Estimated by a model fitted to DFT

According to ML-predicted r2SCAN+rVV10, the fcc lead(111)/marcasite-type copper diselenide (010) interface has a work of separation of 0.67 J/m².
At the ML-predicted r2SCAN+rVV10 level, Fm-3m Ir2P(111) on Im-3m Fe(100) shows a work of separation of 3.73 J/m².
At the ML-predicted r2SCAN+rVV10 level, P63/mmc Mo2GaC(0001) on P4/nmm ZrS(001) shows a work of separation of 2.71 J/m².
At the ML-predicted r2SCAN+rVV10 level, Fm-3m LiH(100) on Fd-3m MgAl2O4(110) shows a work of separation of 0.77 J/m².
At the ML-predicted r2SCAN+rVV10 level, ruthenium aluminide (110) in contact with calcite-structured calcium carbonate (10$\bar{1}$4) (remark: this method failed a lab check: a work of adhesion's change between two substrates) shows a work of separation of 0.7 J/m².
According to ML-predicted r2SCAN+rVV10, the cubic actinium dihydride (110)/orthorhombic Ba$_2$ZnAs$_2$(110) interface (remark: this method failed a lab check: work of separation) has a work of separation of 0.91 J/m².
According to ML-predicted r2SCAN+rVV10, the hexagonal cobalt(0001)/phase III potassium nitrate (11$\bar{2}$0) interface (remark: this method failed a lab check: work of separation) has a work of separation of 0.72 J/m².
According to ML-predicted r2SCAN+rVV10, I4/mcm Ir3Si(110) on Fm-3m Pt(111) has a work of separation of 4.56 J/m².
According to ML-predicted r2SCAN+rVV10, the fcc platinum(111)/rhombohedral scandium borate (10$\bar{1}$4) interface (remark: this method failed a lab check: work of separation) has a work of separation of 0.94 J/m².
According to ML-predicted r2SCAN+rVV10, the tetragonal magnesium fluoride (101)/orthorhombic lead(II) oxide (100) interface has a work of separation of 0.26 J/m².
According to ML-predicted r2SCAN+rVV10, the fcc cobalt(100)/tetragonal BST50(110) [perovskite (100)] interface (remark: this method failed a lab check: work of separation) has a work of separation of 2.06 J/m².
At the ML-predicted r2SCAN+rVV10 level, Fm-3m Ni(111) on F-43m ZnTe(110) (remark: this method failed a lab check: work of separation) shows a work of separation of 1.56 J/m².
According to ML-predicted r2SCAN+rVV10, the hexagonal terbium(10$\bar{1}$0)/tetragonal strontium molybdate (001) interface (remark: this method failed a lab check: work of separation) has a work of separation of 2.06 J/m².
At the ML-predicted r2SCAN+rVV10 level, the perovskite calcium stannate (001)/cubic lead telluride (110) interface shows a work of separation of 0.6 J/m².
At the ML-predicted r2SCAN+rVV10 level, the tetragonal Hf$_3$Ge$_2$(110)/hexagonal LiPd(0001) interface shows a work of separation of 3.86 J/m².
At the ML-predicted r2SCAN+rVV10 level, Pbcn W2C(010) on Fm-3m Co(111) shows a work of separation of 4.86 J/m².
According to ML-predicted r2SCAN+rVV10, the rhombohedral Bi$_3$Se$_4$(0001)/monoclinic zirconium trisulfide (001) interface (remark: this method failed a lab check: work of separation) has a work of separation of 0.3 J/m².
At the ML-predicted r2SCAN+rVV10 level, the body-centered tetragonal indium(101)/monoclinic AlGa$_3$N$_4$(010) [wurtzite (11-20)] interface (remark: this method failed a lab check: work of separation) shows a work of separation of 1.15 J/m².
At the ML-predicted r2SCAN+rVV10 level, the fcc palladium(110)/cubic sodium fluoride (100) interface (remark: this method failed a lab check: work of separation) shows a work of separation of 0.47 J/m².
According to ML-predicted r2SCAN+rVV10, the cubic YIr$_2$(111)/trigonal BaMg$_2$Sb$_2$(0001) interface (remark: this method failed a lab check: work of separation) has a work of separation of 2.48 J/m².
According to ML-predicted r2SCAN+rVV10, Pm-3m AuZn(110) on Pm-3m SrTl(100) has a work of separation of 1.94 J/m².
According to ML-predicted r2SCAN+rVV10, palladium(111) in contact with gallium oxide (0001) (corundum type) (remark: this method failed a lab check: a work of adhesion's change between two substrates) has a work of separation of 1.45 J/m².
At the ML-predicted r2SCAN+rVV10 level, Al(001) on CaO(001) (rock salt structure) (remark: this method failed a lab check: a work of adhesion's change between two substrates) shows a work of separation of 0.8 J/m².
According to ML-predicted r2SCAN+rVV10, the delafossite PtCoO$_2$(0001)/rhombohedral yttrium oxyfluoride (0001) interface (remark: this method failed a lab check: work of separation) has a work of separation of 1.12 J/m².
At the ML-predicted r2SCAN+rVV10 level, the hexagonal Ti$_2$AlC(0001)/tetragonal Cr$_5$B$_3$(112) interface shows a work of separation of 5.09 J/m².
At the ML-predicted r2SCAN+rVV10 level, the γ′-Cu$_3$Al(001)/cubic LuRh$_2$(100) interface shows a work of separation of 3.34 J/m².
At the ML-predicted r2SCAN+rVV10 level, the orthorhombic platinum monogermanide (001)/fcc silver(110) interface shows a work of separation of 1.86 J/m².
At the ML-predicted r2SCAN+rVV10 level, the β-Mo$_2$N(001)/cubic strontium selenide (100) interface (remark: this method failed a lab check: work of separation) shows a work of separation of 1.26 J/m².
At the ML-predicted r2SCAN+rVV10 level, the hexagonal lanthanum(0001)/tetragonal tantalum phosphide (001) interface shows a work of separation of 3.44 J/m².
According to ML-predicted r2SCAN+rVV10, the rhombohedral RbHoO$_2$(0001)/trigonal platinum disulfide (0001) interface has a work of separation of 0.43 J/m².
At the ML-predicted r2SCAN+rVV10 level, V(110) on NbN(110) (rock salt structure) (remark: this method has passed no lab check, and failed one on pairs that react) shows a work of separation of 4.69 J/m².
At the ML-predicted r2SCAN+rVV10 level, the β-Mo$_2$N(101)/cubic ScPt(110) interface shows a work of separation of 3.47 J/m².